Approximate values from a learned model for possibly hypothetical materials (not first-principles results)

ZrO2(101) (tetragonal zirconia type)–Cu(111) interface by ML-r2SCAN+rVV10 (remark: this method failed a lab check) → work of separation 0.9 J/m²
TiSi2(001) (C54 type)–K(110) interface by ML-r2SCAN+rVV10 (remark: this method failed a lab check) → work of separation 0.8 J/m²
orthorhombic perovskite-type LaScO3(001)–Fe(110) interface by ML-r2SCAN+rVV10 (remark: this method failed a lab check) → work of separation 1.8 J/m²
Sr-terminated orthorhombic perovskite-type SrZrO3(010)–Sb(0001) interface by ML-r2SCAN+rVV10 (remark: this method failed a lab check) → work of separation 0.3 J/m²
Rh(111) on TiSi2(111) (C54 structure) by ML-r2SCAN+rVV10 (remark: this method failed a lab check) → work of separation 4.6 J/m²
anti-anatase-type Mo2N(100)–Ni(111) interface by ML-r2SCAN+rVV10 (remark: this method failed a lab check) → work of separation 3.9 J/m²
Ru-terminated caesium chloride-type RuSi(111)–K(110) interface by ML-r2SCAN+rVV10 (remark: this method failed a lab check) → work of separation 1.3 J/m²
MoSi-terminated A15-type Mo3Si(001)–CoAl(110) interface by ML-r2SCAN+rVV10 (remark: this method failed a lab check) → work of separation 3.8 J/m²
Al(001) on Ti2N(111) (anti-rutile structure) by ML-r2SCAN+rVV10 (remark: this method failed a lab check) → work of separation 2.4 J/m²
TiO2-terminated cubic perovskite-type SrTiO3(001)–CuAu(101) interface by ML-r2SCAN+rVV10 (remark: this method failed a lab check) → work of separation 1.0 J/m²
rock salt-type TiN(001)–Au(001) interface by ML-r2SCAN+rVV10 (remark: this method failed a lab check) → work of separation 1.8 J/m²
B-terminated CuAl2-type W2B(001)–Ga(010) interface by ML-r2SCAN+rVV10 (remark: this method failed a lab check) → work of separation 2.5 J/m²